At the ML-r²SCAN+rVV10 level, Rh(001) on Zr-ended CaZrO3(010) (orthorhombic perovskite structure) (remark: this method failed a lab check) shows an interfacial work of separation of 1.82 J/m².

At the ML-r²SCAN+rVV10 level, the Rh(111)/Si-terminated W$_5$Si$_3$(110) (W5Si3 type) interface (remark: this method failed a lab check) shows an interfacial work of separation of 4.51 J/m².

At the ML-r²SCAN+rVV10 level, the Bi(0001)/Ta$_2$O$_5$(110) (B-type pentoxide type) interface (remark: this method failed a lab check) shows an interfacial work of separation of 0.43 J/m².

At the ML-r²SCAN+rVV10 level, Sb(0001) on Pt2Si(100) (ThH2 structure) (remark: this method failed a lab check) shows an interfacial work of separation of 1.32 J/m².

According to ML-r²SCAN+rVV10, Cd(0001) on TiSi2(010) (C49 structure) (remark: this method failed a lab check) has an interfacial work of separation of 1.38 J/m².

At the ML-r²SCAN+rVV10 level, the CuAu(101)/TiC(110) (rock salt type) interface (remark: this method failed a lab check) shows an interfacial work of separation of 3.09 J/m².

At the ML-r²SCAN+rVV10 level, the Os(0001)/Li$_2$O(111) (antifluorite type) interface (remark: this method failed a lab check) shows an interfacial work of separation of 0.68 J/m².

According to ML-r²SCAN+rVV10, Na(110) on Y2Si2O7(110) (thortveitite structure) (remark: this method failed a lab check) has an interfacial work of separation of 0.53 J/m².

At the ML-r²SCAN+rVV10 level, the Nb(110)/Al-terminated Ti$_2$AlC(0001) (211 MAX type) interface (remark: this method failed a lab check) shows an interfacial work of separation of 3.85 J/m².

At the ML-r²SCAN+rVV10 level, the Pb(001)/Ti-terminated Ti$_2$SnC(0001) (211 MAX type) interface (remark: this method failed a lab check) shows an interfacial work of separation of 2.67 J/m².

According to ML-r²SCAN+rVV10, the Ag(111)/HfC(110) (rock salt type) interface (remark: this method failed a lab check) has an interfacial work of separation of 2.61 J/m².

At the ML-r²SCAN+rVV10 level, Li(110) on B2O3(01−11) (trigonal boria structure) (remark: this method failed a lab check) shows an interfacial work of separation of 0.56 J/m².

At the ML-r²SCAN+rVV10 level, the Cr(110)/YVO$_4$(110) (zircon type) interface (remark: this method failed a lab check) shows an interfacial work of separation of 1.78 J/m².

At the ML-r²SCAN+rVV10 level, the Zr(0001)/B-terminated ReB$_2$(0001) (rhenium diboride type) interface (remark: this method failed a lab check) shows an interfacial work of separation of 5.04 J/m².

At the ML-r²SCAN+rVV10 level, the Ti(0001)/NaF(001) (rock salt type) interface (remark: this method failed a lab check) shows an interfacial work of separation of 0.66 J/m².

At the ML-r²SCAN+rVV10 level, the Rh(001)/MgAl$_2$O$_4$(001) (spinel type) interface (remark: this method failed a lab check) shows an interfacial work of separation of 1.14 J/m².

At the ML-r²SCAN+rVV10 level, the TiN(001)/LaGaO$_3$(100) (orthorhombic perovskite type) interface (remark: this method failed a lab check) shows an interfacial work of separation of 1.55 J/m².

At the ML-r²SCAN+rVV10 level, the TiN(001)/MoC(10$\bar{1}$0) (tungsten carbide type) interface (remark: this method failed a lab check) shows an interfacial work of separation of 2.53 J/m².

At the ML-r²SCAN+rVV10 level, the Hf(0001)/Sr$_2$TiO$_4$(001) (K2NiF4 type) interface (remark: this method failed a lab check) shows an interfacial work of separation of 1.64 J/m².

At the ML-r²SCAN+rVV10 level, the Ag(111)/Mo$_2$N(101) (anti-anatase type) interface (remark: this method failed a lab check) shows an interfacial work of separation of 2.13 J/m².

According to ML-r²SCAN+rVV10, Nb(110) on W5Si3(101) (W5Si3 structure) (remark: this method failed a lab check) has an interfacial work of separation of 4.65 J/m².

According to ML-r²SCAN+rVV10, the Cd(0001)/LaGaO$_3$(010) (orthorhombic perovskite type) interface (remark: this method failed a lab check) has an interfacial work of separation of 1.59 J/m².

According to ML-r²SCAN+rVV10, the TiN(001)/TeO$_2$(100) (paratellurite type) interface (remark: this method failed a lab check) has an interfacial work of separation of 1.35 J/m².

At the ML-r²SCAN+rVV10 level, Pt(001) on Ta-ended Ta2N(0001) (ε-Fe2N structure) (remark: this method failed a lab check) shows an interfacial work of separation of 6.44 J/m².

According to ML-r²SCAN+rVV10, the NiAl(110)/BaO-terminated BaSnO$_3$(001) (cubic perovskite type) interface (remark: this method failed a lab check) has an interfacial work of separation of 0.87 J/m².

At the ML-r²SCAN+rVV10 level, the Ce(111)/Al$_2$O$_3$(0001) (corundum structure) interface (remark: this method failed a lab check) shows an interfacial work of separation of 1.71 J/m².

At the ML-r²SCAN+rVV10 level, TiN(001) on SrVO3(110) (cubic perovskite structure) (remark: this method failed a lab check) shows an interfacial work of separation of 1.29 J/m².

At the ML-r²SCAN+rVV10 level, the Sn(100)/NbN(001) (rock salt type) interface (remark: this method failed a lab check) shows an interfacial work of separation of 1.25 J/m².

At the ML-r²SCAN+rVV10 level, the Pb(001)/O-terminated PtCoO$_2$(0001) (delafossite type) interface (remark: this method failed a lab check) shows an interfacial work of separation of 2.15 J/m².

At the ML-r²SCAN+rVV10 level, the Os(0001)/W-terminated W$_2$B(001) (CuAl2 type) interface (remark: this method failed a lab check) shows an interfacial work of separation of 6.37 J/m².

At the ML-r²SCAN+rVV10 level, the Tl(0001)/SrSnO$_3$(001) (orthorhombic perovskite type) interface (remark: this method failed a lab check) shows an interfacial work of separation of 0.81 J/m².

At the ML-r²SCAN+rVV10 level, the Pb(111)/LaInO$_3$(100) (orthorhombic perovskite type) interface (remark: this method failed a lab check) shows an interfacial work of separation of 0.70 J/m².